Estimated by a model fitted to DFT

Q: What does ML-r2SCAN+rVV10 give for δ-Ni2Si (001) grown on trigonal CaSb2O6 (10-11) (remark: this method failed a lab check: work of separation)?
A: The work of separation is 2.4 J/m².

Q: What does ML-r2SCAN+rVV10 give for Pnma Ni2Si(100) on P63/mmc ZrNi3(10-11)?
A: The work of separation is 4.45 J/m².